Approximate values: calculated results with some random noise added.

Modelling H as an interstitial at the interface of In0.5Ga0.5As on InP(001) (1.43×10¹⁴ per cm²) with approximate DFT (r2SCAN), one finds that the E(dopant in In0.5Ga0.5As) − E(dopant in InP) is about -0.08 eV.
The approximate DFT (r2SCAN) E(dopant in In0.5Ga0.5As) − E(dopant in InP) for Be in place of Ga or In at the interface of In0.5Ga0.5As on InP(001) (1.43×10¹⁴ per cm²) is -0.3 eV.
When interstitial sodium at the interface of Si0.5Ge0.5 grown on (111)-oriented silicon (1.95×10¹⁴/cm²) (remark: the alloy is an ordered stand-in) is treated with approximate DFT (r2SCAN), the partition energy ΔE_part (Si0.5Ge0.5 − Si) is -0.3 eV.
We report the approximate DFT (r2SCAN) E(dopant in Al0.25Ga0.75N) − E(dopant in GaN) for As incorporated on the N sublattice at the Al0.25Ga0.75N-on-GaN(0001) interface (2.85×10¹⁴/cm²) as 0.34 eV.
In the case of the chlorine interstitial at the interface between In0.5Al0.5As and the In0.5Ga0.5As(001) substrate (1.44×10¹⁴/cm²), the E(dopant in In0.5Al0.5As) − E(dopant in In0.5Ga0.5As) from approximate DFT (r2SCAN) is about -0.13 eV.
Applied to O as an interstitial at the interface of Si0.5Ge0.5 on Si(110) (1.19×10¹⁴ per cm²) (remark: the alloy is an ordered stand-in), approximate DFT (r2SCAN) gives the partition energy ΔE_part (Si0.5Ge0.5 − Si) as -0.2 eV.
Our approximate hybrid DFT (HSE06) estimate of the impurity energy in bulk germanium relative to bulk silicon for Ga substituting for Ge or Si at the Ge/Si(111) heterointerface (1.95×10¹⁴/cm²) is about -0.62 eV.
When Ge in place of Al or Ga at the interface of Al0.5Ga0.5As on GaAs(001) (1.56×10¹⁴ per cm²) is treated with approximate hybrid DFT (HSE06), the E(dopant in Al0.5Ga0.5As) − E(dopant in GaAs) is about -0.1 eV.
For reference, the approximate DFT (r2SCAN) partition energy ΔE_part (Si0.5Ge0.5 − Si) for Ga in place of Ge or Si at the interface of Si0.5Ge0.5 on Si(111) (1.95×10¹⁴ per cm²) (remark: the alloy is an ordered stand-in) is -0.3 eV.
For a system consisting of Se incorporated on the N sublattice at the In0.25Ga0.75N-on-GaN(0001) interface (2.85×10¹⁴/cm²), the approximate hybrid DFT (HSE06) E(dopant in In0.25Ga0.75N) − E(dopant in GaN) is -0.3 eV.
The value we adopt for the approximate hybrid DFT (HSE06) E(dopant in AlAs) − E(dopant in GaAs) of Cu as an interstitial at the interface of AlAs on GaAs(001) (1.56×10¹⁴ per cm²) is -0.1 eV.
Note that the approximate DFT (r2SCAN) E(dopant in In0.25Ga0.75N) − E(dopant in GaN) for Zn substituting for Ga or In at the In0.25Ga0.75N/GaN(0001) interface (2.85×10¹⁴/cm²) is about -0.2 eV.
At the approximate DFT (r2SCAN) level, the E(dopant in AlAs) − E(dopant in GaAs) for Cd in place of Al or Ga at the interface of AlAs on GaAs(001) (1.56×10¹⁴ per cm²) is 0.08 eV.
The value we adopt for the approximate hybrid DFT (HSE06) E(dopant in In0.25Ga0.75N) − E(dopant in GaN) of Zn in place of Ga or In at the interface of In0.25Ga0.75N on GaN(0001) (2.85×10¹⁴ per cm²) is -0.05 eV.
Turning to O as an interstitial at the interface of Ge on Si(001) (1.69×10¹⁴ per cm²) (remark: a nearly equal site gives another shift), the approximate DFT (r2SCAN) impurity energy in bulk germanium relative to bulk silicon amounts to 1.52 eV.
Property: E(dopant in In0.5Al0.5As) − E(dopant in InP); system: Mn substituting for Al or In at the In0.5Al0.5As/InP(001) interface (1.43×10¹⁴/cm²); approximate DFT (r2SCAN) value: about 0.0 eV.
